These calculated values have been blurred a little, so none is exact

[approximate HSE06] α-Al2O3, substitutional Ge on the Al sublattice paired with an Y_Al substitution: transition level above valence band (+1/-1) = 5.53 eV
[approximate HSE06] HfZrO4 (Pc), Al_Zr-La_Hf complex, an ordered alloy (remark: the host may rearrange around Al_Zr–La_Hf(0)): ε(0/-2) above the valence band maximum = 1.9 eV
[approximate HSE06] SiGe, ordered as zinc blende (the real alloy is random), nearest-neighbour pair of a vacancy left by a missing Ge atom and a single B atom replacing Ge (remark: B_Ge–v_Ge(0) can rearrange into a lower defect; B_Ge–v_Ge(-1) can rearrange into a lower defect): transition level above valence band (0/-1) = 0.63 eV
[approximate HSE06] beta-Ga2O3 (C2/m), empty O lattice site directly beside the Ga monovacancy (remark: v_Ga–v_O can rearrange into a lower defect; at or just beyond a band edge in HSE06): ε(-1/-3) above the valence band maximum = 4.1 eV
[approximate HSE06] monoclinic HfO2, S_O-O_i pair (remark: S_O–O_i(0) has rearranged away from the named sites): transition level above valence band (0/-2) = 3.27 eV
[approximate HSE06] α-quartz SiO2, Mg-on-Si substitution directly beside a single Ge atom replacing Si: ε(-1/-2) − E_V = 2.94 eV
[approximate HSE06] quartz-type GeO2, N_O-P_Ge complex: +1/0 ionization level above the VBM = 1.68 eV
[approximate HSE06] ZB GaAs, Te substituting for As next to Cu substituting for Ga: 0/-1 charge-state transition energy above the VBM = 0.76 eV
[approximate HSE06] 4H-SiC, O substituting for C: thermodynamic charge transition level (+1/0) from the valence band = 2.04 eV
[approximate HSE06] wurtzite GaN (P63mc), In_Ga substitutional defect as a nearest neighbour of Li substituting for Ga: +1/0 level, VBM-referenced = -0.4 eV